All values below are estimates from a machine-learned model of what the named method would give, not calculations or measurements. Some random noise has been added.

Estimated r2SCAN meta-GGA predicts the work of separation for the Y(0001)/YF$_{3}$(010) (β-YF3 structure) interface after the addition of chlorine at an areal density of 9.9 nm^-2 (remark: not checked against measurements) to be about 0.11 J/m2.
The segregation energy per dopant atom that estimated r2SCAN meta-GGA assigns to an extra platinum atom between lattice sites located at the Ge(111)/Au (fcc) boundary (remark: an idealized interface) is -1.1 eV.
The estimated r2SCAN meta-GGA data give the work of separation after relaxation for the Cu(111)/TiSi-terminated Ti$_{5}$Si$_{3}$(0001) (Mn5Si3 structure) interface with an amount of boron equivalent to 0.56 ML (remark: not checked against measurements) as 3.13 J/m2.
With exchange and correlation described by estimated HSE06 hybrid DFT, the interstitial detachment energy (cost of moving the added interstitial far from the cluster, all species neutral) for diamond cubic silicon (#227) containing boron at an interstitial site attached to the dopant-decorated vacancy B4V is 4.4 eV.
For an interface between ZrGe$_{2}$ and Si(001) containing a substitutional selenium atom (remark: an idealized interface), estimated r2SCAN meta-GGA gives the energy of segregation (dopant at the optimal interface site minus dopant in the semiconductor) as -1.9 eV.
With the estimated r2SCAN meta-GGA functional, the segregation energy (best interface site versus semiconductor bulk, negative values favour pile-up) for substitutional magnesium placed at the Zr$_{2}$Si-on-Si(111) interface (remark: an idealized interface) works out to about -3.0 eV.
For a film of W(110) on Ni$_{2}$Si(210) (Co2Si structure) with nitrogen at a coverage of 0.61 ML at the interface (remark: this method has passed no lab check, and failed one on pairs that react), estimated r2SCAN+rVV10 gives the work of separation (relaxed separated slabs minus the joined interface, per unit area, with the impurity on its preferred side) as about 2.0 J/m2.
The estimated HSE06 hybrid DFT functional places the binding energy of the complex for neutral pair from neutral constituents (positive means attraction) for a defect pair of hydrogen in an interstitial position and hydrogen in an interstitial position in cassiterite (tin dioxide) at 1.4 eV.
Estimated segregation energy per dopant atom for one chlorine atom in an interstitial position at the SiGe(110) face beneath a layer of Hf$_{5}$Ge$_{3}$ (remark: an idealized interface) (estimated r2SCAN meta-GGA): about -2.6 eV.
The estimated r2SCAN+rVV10 functional places the interfacial work of separation (both surfaces relaxed, impurity retained by the one that binds it more strongly) for the Ir(111)/CaSnO$_{3}$(001) (orthorhombic perovskite structure) junction incorporating 1.2e15 atoms/cm² of chlorine (remark: this method failed a lab check: a work of adhesion's change between two substrates) at 1.2 J/m2.
Estimated HSE06 hybrid DFT | the fluorine-sulfur pair (F_O–S_i) in cubic scandium sesquioxide | complex binding energy for neutral defects (positive if bound) | 3.34 eV
For the interface between Ir(001) and Na$_{2}$O(111) (antifluorite structure) containing 0.20 ML of nitrogen (remark: this method failed a lab check: a work of adhesion's change between two substrates), the relaxed adhesion energy (work per area to split the interface, minimized over which surface keeps the impurity) at the estimated r2SCAN+rVV10 level of theory is about 1.1 J/m2.
Estimated r2SCAN meta-GGA puts the work of adhesion (energy per area to part the interface into relaxed surfaces, leaving the impurity where the energy is lower) for a film of CuAu(101) on Si-terminated La$_{2}$SiO$_{5}$(010) (X1 oxyorthosilicate structure) with 12.9 atoms/nm² of boron at the interface (remark: not checked against measurements) at 0.76 J/m2.
Going by estimated HSE06 hybrid DFT, the total binding energy (fully separated minus clustered, neutral charge states throughout) for a dopant-vacancy complex of composition SnZn3V in diamond cubic Si (Fd-3m) should be 6.3 eV.
Within the estimated HSE06 hybrid DFT approximation, the association energy for neutral defects (energy released on pairing) for a defect pair of a niobium interstitial defect and a platinum interstitial defect in zinc-blende SiGe (an ordered alloy) takes the value 1.1 eV.
For the Eb (isolated defects minus complex) for neutral pair from neutral constituents for a pair made of a Zr dopant on an Al site and a Se dopant on an O site in corundum (aluminum oxide), the estimated HSE06 hybrid DFT value is -0.33 eV.
